Machine-learning estimates, not calculations

crystal; space group; case; method; remark; result
diamond; -; C vacancy next to N at an interstitial site; ML-predicted HSE06; -; binding energy (attraction positive) for v_C(-1) + N_i(0) → v_C–N_i(-1) 6.15 eV
bixbyite In2O3; -; S_O-V_In pair; ML-estimated HSE06; -; E_B (neutral) 3.33 eV
h-BN; -; vacancy of B next to interstitial Cl; ML-predicted HSE06; -; binding energy of the pair in charge state -2 5.05 eV
ZrSiO4; I41/amd; Ti at a site normally held by Si paired with P at a site normally held by Si at nearest-neighbour distance; surrogate HSE06; -; binding energy of the pair in charge state -1 0.54 eV
β-Ga2O3; -; Al substituting for Ga adjacent to N substituting for O; surrogate HSE06; -; E_B (neutral) -0.21 eV
quartz-type GeO2; -; B-on-Ge substitution paired with Ta on the Ge sublattice at nearest-neighbour distance; ML-HSE06; -; binding energy when E_F lies at mid-gap 0.99 eV
polar orthorhombic HfO2; -; Se(O) diffusing via V(O) in charge state 0; ML-r2SCAN; -; rate-limiting migration barrier 2.99 eV
wurtzite BeO; -; silicon atom occupying a beryllium site beside a F_O substitution; ML-HSE06; -; neutral-state association energy 2.3 eV
cubic BAs; F-43m; Lu_B-Fe_i pair; ML-predicted HSE06; -; reaction energy gain for Lu_B(0) + Fe_i(+1) → Lu_B–Fe_i(+1) 0.34 eV
α-Al2O3; -; Li substituting for Al in the first coordination shell of a single N atom replacing O; ML-HSE06; shallow levels aren't counted; position of the +2/+1 level above the VBM 1.56 eV
rhombohedral LaAlO3; -; As on O's site next to N on O's site; estimated HSE06; -; binding energy when E_F lies at the conduction band's bottom -0.03 eV
bixbyite Y2O3; -; nearest-neighbor pair of a missing Y atom and Na substituting for Y; estimated HSE06; -; binding energy, neutral complex from neutral partners 1.66 eV
anatase TiO2; I41/amd; interstitial Ni in the first coordination shell of one Zr atom in place of a host Ti atom; ML-estimated HSE06; -; E_B (neutral) 0.02 eV
beta-Si3N4; P63/m; Fe_i-H_i complex; ML-HSE06; -; pair binding energy (Fe_i(+1) + H_i(+1) → Fe_i–H_i(+2)) -0.57 eV
4H-SiC; -; N on C's site next to Sc on C's site; ML-predicted HSE06; shallow levels aren't counted; ε(+1/0) above the valence band maximum 1.26 eV
monoclinic ZrO2; P21/c; complex of Ba substituting for Zr and a C interstitial; ML-predicted HSE06; shallow levels aren't counted; ε(-1/-2) above the valence band maximum 3.47 eV